ML estimates for materials that may not exist (not simulated directly).

[ML-r2SCAN] Rh4TiLa3 (P4/mmm, tetragonal): reflection dip wavelength λ_dip = 505 nm